## HfSe₂(0001)/AgGaSe₂(101) interface
ML-r2SCAN+rVV10 results
interfacial dipole energy: -0.1 eV

## AlF₃(0001)/HfGeO₄(001) interface
ML-r2SCAN+rVV10 results
interfacial dipole energy: 2.3 eV